Machine-learning estimates, not calculations

R3̄m Ti₅Al₂C₃ (0001)/P6₃/mmc Os (0001) junction by ML-predicted r2SCAN+rVV10 → work of interfacial separation 5.6 J/m²
I4̄3d Th₃Sb₄ (110)/F4̄3m YPtSb (110) junction by ML-predicted r2SCAN+rVV10 → work of interfacial separation 1.7 J/m²
Im3̄m Nb (100)/I4/mcm Cr₅B₃ (001) junction by ML-predicted r2SCAN+rVV10 → work of interfacial separation 5 J/m²
C2/c Ta2O5(100) on Cmcm Ca3VN3(010) by ML-predicted r2SCAN+rVV10 → work of interfacial separation 1.8 J/m²
La (111)–RuO₂ (110) interface by ML-predicted r2SCAN+rVV10 (remark: this method has passed no lab check, and failed one on pairs that react) → work of separation (WoS) 4.7 J/m²
Fm3̄m YSe (100)/Pm3̄m LiTl (111) junction by ML-predicted r2SCAN+rVV10 → work of interfacial separation 0.9 J/m²
Cmc2₁ SrBi₂Ta₂O₉ (110)/Pm3̄m RbAu (110) junction by ML-predicted r2SCAN+rVV10 → work of interfacial separation 0.9 J/m²
P4/mmm TaRu(111) on I4/mmm WSi2(001) by ML-predicted r2SCAN+rVV10 → work of interfacial separation 4.7 J/m²
I4₁/a SrZnF₄ (101)/Cmc2₁ SrBi₂Ta₂O₉ (110) junction by ML-predicted r2SCAN+rVV10 → work of interfacial separation 1.4 J/m²
P3̄m1 Ta₂C (011̄1)/P6/mmm NbAu₂ (112̄0) junction by ML-predicted r2SCAN+rVV10 → work of interfacial separation 3.8 J/m²
C2/m CoGe (110)/Im3̄m Cr (100) junction by ML-predicted r2SCAN+rVV10 → work of interfacial separation 4 J/m²
C2/m TaSb2(10-1) on Pbcn AlTaO4(010) by ML-predicted r2SCAN+rVV10 (remark: this method failed a lab check: work of separation) → work of interfacial separation 0.4 J/m²
R3̄m MgB₉N (0001)/P4/nmm BiOI (001) junction by ML-predicted r2SCAN+rVV10 → work of interfacial separation 0.4 J/m²
I4/mmm TiAl3(101) on Pnma NiGe(001) by ML-predicted r2SCAN+rVV10 → work of interfacial separation 3.1 J/m²
Ni(001) on NaTaO3(001) (orthorhombic perovskite structure) by ML-predicted r2SCAN+rVV10 (remark: this method failed a lab check: a work of adhesion's change between two substrates) → work of separation (WoS) 1.4 J/m²
P2₁/m Nb₂Se₃ (101̄)/Fm3̄m NbC (100) junction by ML-predicted r2SCAN+rVV10 → work of interfacial separation 0.9 J/m²
F4̄3m AlP (111)B/Pc Ag₂ZnSiS₄ (010) junction by ML-predicted r2SCAN+rVV10 → work of interfacial separation 0.6 J/m²
P4/mmm FePt (101)/R3̄ MgPSe₃ (0001) junction by ML-predicted r2SCAN+rVV10 (remark: this method failed a lab check: work of separation) → work of interfacial separation 1.1 J/m²
I4/m Nb₅Te₄ (110)/P3₁21 GeO₂ (101̄0) junction by ML-predicted r2SCAN+rVV10 (remark: this method failed a lab check: work of separation) → work of interfacial separation 1.5 J/m²
Fm3̄m Ir (100)/Im3̄ IrP₃ (110) junction by ML-predicted r2SCAN+rVV10 (remark: this method failed a lab check: work of separation) → work of interfacial separation 4.3 J/m²
Pnma YScO₃ (001)/Cmc2₁ Sr₂Nb₂O₇ (010) junction by ML-predicted r2SCAN+rVV10 → work of interfacial separation 1.4 J/m²
Ba(110) on ScPO4(100) (zircon structure) by ML-predicted r2SCAN+rVV10 (remark: this method failed a lab check: a work of adhesion's change between two substrates) → work of separation (WoS) 0.8 J/m²
P6̄m2 MoP (101̄0)/Pm3̄m LaCd (111) junction by ML-predicted r2SCAN+rVV10 → work of interfacial separation 2.8 J/m²
Pm3̄m ZrRh₃ (100)/I4̄2d AgAlS₂ (110) junction by ML-predicted r2SCAN+rVV10 (remark: this method failed a lab check: work of separation) → work of interfacial separation 2.3 J/m²